formula, symmetry, case, theory, remark, ionization potential [eV]
Na₂ZnGeO₄(110), Pna2₁, -, ML-r2SCAN+rVV10, -, 5.09
Sc₂O₃(111), Fd-3m, -, ML-r2SCAN+rVV10, -, 6.50
Cu₂ZnPdO₄(201), Cmmm, -, ML-DFT (r2SCAN), -, 5.30
Mg2ZrO4, C2/c, (010) surface, ML-DFT-PBEsol, -, 6.03
Sc₆IrO₁₂(11-20), R-3, -, ML-r2SCAN+rVV10, -, 5.08
LiZnAs, P4/nmm, (001) surface, ML-DFT (r2SCAN), -, 3.44
AcCoO₃(210), Pnma, -, ML-DFT (r2SCAN), -, 5.08
Mg3TaO5, P1, (10-1) surface, ML-DFT (r2SCAN), -, 2.88
orthorhombic Zr₃N₄(101), -, -, ML-r2SCAN+rVV10, -, 5.08
HoWO₄Br(001), P-1, -, ML-DFT (r2SCAN), 4f levels left out, 7.91
KBe₂P₃O₁₀(001), C2/c, -, ML-DFT (r2SCAN), -, 7.32
Gd3WO6(BO3), P63, (10-11) surface, ML-DFT (r2SCAN), -, 6.26
O(10-10), P3₁21, -, ML-r2SCAN+D4, -, 6.76
NaCuMg₂₈Al₂O₃₂(171), Cmmm, -, ML-r2SCAN+rVV10, -, 2.70
FeTe₂O₅(010), Pna2₁, -, ML-DFT (r2SCAN), -, 4.21